Surrogate-model predictions

We ran estimated HSE06 on F at an interstitial site adjacent to interstitial Li in wurtzite GaN and found that its charge-conserving binding energy for F_i(+1) + Li_i(+1) → F_i–Li_i(+2) is 0.01 eV.
When Hf on Si's site next to Na on Si's site in low quartz (SiO2) is calculated with ML-HSE06, the binding energy (positive if they attract) (Hf_Si(0) + Na_Si(-1) → Hf_Si–Na_Si(-1)) is 1.41 eV.
We ran ML-estimated HSE06 on the C_N-Cr_i pair in zinc-blende BN and found that its binding energy (positive if they attract) (C_N(-1) + Cr_i(+2) → C_N–Cr_i(+1)) is 2.76 eV.
When Be on Zr's site next to Ta on Si's site in zircon, ZrSiO4 is calculated with ML-HSE06 (remark: shallow levels aren't counted), the transition level below conduction band (-1/-2) is 0.51 eV.
We ran ML-predicted HSE06 on the As_O-V_O pair in bixbyite Sc2O3 and found that its binding energy (positive if they attract) (between neutral defects) is 2.55 eV.
We ran ML-estimated HSE06 on the 1NN complex of interstitial Ga with Co at an interstitial site in zinc-blende GaAs (F-43m) (remark: shallow levels aren't counted) and found that its thermodynamic +2/+1 level above the valence band is 1.2 eV.
When the Sb-on-C substitution and As on the Si sublattice side by side in 4H-SiC is calculated with surrogate HSE06, the charge-neutral pair binding energy is 0.23 eV.
We ran ML-predicted HSE06 on a vacancy left by a missing O atom with N occupying one O site as its nearest neighbour in monoclinic HfO2 (remark: shallow levels aren't counted) and found that its transition level above valence band (-1/-2) is 5.57 eV.